Properties predicted by machine learning for materials that may not exist (not simulated directly):

- monoclinic C18H17IO4 (space group P2_1, No. 4): ML-HSE06 hybrid DFT estimated energy gap 4.0 eV
- tetragonal Cu2 O5 Sc2 (space group I4_1/amd, No. 141): ML-r2SCAN+U and HSE06 total (electronic + ionic) dielectric constant 18
- skutterudite IrAs3(100)/tetragonal Ga2AsP(001) [zincblende (100)] stack: ML-r2SCAN+rVV10 (remark: this method failed a lab check) work of separation (WoS) 1.4 J/m2
- yellow TlI(001) deposited on trigonal Tm2O2S(0001): ML-r2SCAN+rVV10 with HSE06 band edges (remark: 4f levels left out) valence-band edge of TlI above that of Tm2O2S 0.3 eV